Calculated results with some random noise added

3C-SiC, interstitial Cr atom with charge +1, unpaired electrons: 5 | approximate r2SCAN | hopping barrier for long-range diffusion (in all three dimensions): 3.35 eV
α-quartz SiO2 (space group P3221), B on Si's site next to B on Si's site | approximate HSE06 | binding energy for B_Si(-1) + B_Si(-1) → B_Si–B_Si(-2): -1.19 eV
HfZrO4 (space group Pc), mobile interstitial Zn, q = +2, ordered ferroelectric | approximate r2SCAN | long-range migration barrier (along [1 0 0]): 1.89 eV
bulk 2H-WSe2, Nb_W substitution next to the W vacancy | approximate HSE06 (remark: at or just beyond a band edge in HSE06) | energy of the +1/0 transition above the valence band top: 0.04 eV